A fitted model's guesses for real and hypothetical materials (not calculations):

Formula, Method, Estimated Eg(second layer) [eV]
"CdSe/In0.6875Al0.125Ga0.1875As interface, pseudomorphic on In0.75Al0.25As(001)", ML-HSE06+SOC, 0.64
In0.3125Ga0.6875As0.0625Sb0.9375/InAs on InP(110), ML-HSE06+SOC, 0.357
"Ge/InxAl1−xP (x = 0.875) interface, pseudomorphic on AlAs0.625P0.375(001)", ML-HSE06+SOC, 1.68
In0.5625Ga0.4375As0.9375P0.0625/Cd0.75Mg0.25S on InP(001), ML-HSE06+SOC, 2.50
In0.125Al0.25Ga0.625Sb/In0.125Ga0.875Sb on GaSb(001), ML-HSE06+SOC, 0.452
"Al0.3125Ga0.6875As0.6875P0.3125/GaP1−xSbx (x = 0.3125) interface, pseudomorphic on Si0.375Ge0.625(001)", ML-HSE06+SOC, 1.39
"AlxGa1−xAs (x = 0.0625)/AlP interface, pseudomorphic on Al0.125Ga0.875As(001)", ML-HSE06+SOC, 1.88
"Si1−xGex (x = 0.5)/Si1−xGex (x = 0.9375) interface, pseudomorphic on Si0.75Ge0.25(001)", ML-HSE06+SOC, 0.596
"Si/Al0.125Ga0.875As0.5625P0.4375 interface, pseudomorphic on Si0.5Ge0.5(001)", ML-HSE06+SOC, 1.73
"In0.5Ga0.5As0.9375P0.0625/InxAl1−xP (x = 0.875) interface, pseudomorphic on InP(001)", ML-HSE06+SOC, 1.58
"ZnxCd1−xSe (x = 0.9375)/In0.4375Al0.5625As0.5P0.5 interface, pseudomorphic on MgSe(001)", ML-HSE06+SOC, 1.85
"InxGa1−xSb (x = 0.25)/In0.875Al0.125As0.4375P0.5625 interface, pseudomorphic on In0.25Ga0.75As(001)", ML-HSE06+SOC, 1.19
"InxGa1−xSb (x = 0.0625)/InxAl1−xSb (x = 0.3125) interface, pseudomorphic on GaSb(001)", ML-HSE06+SOC, 1.22
"AlAs1−xPx (x = 0.0625)/AlxGa1−xAs (x = 0.6875) interface, pseudomorphic on AlP0.625Sb0.375(001)", ML-HSE06+SOC, 1.88
"In0.375Ga0.625P0.125Sb0.875/AlAs1−xSbx (x = 0.875) interface, pseudomorphic on GaSb(001)", ML-HSE06+SOC, 1.50
In0.9375Ga0.0625As0.1875Sb0.8125/Hg0.5Zn0.5S0.3125Se0.6875 on InP(001), ML-HSE06+SOC, 0.99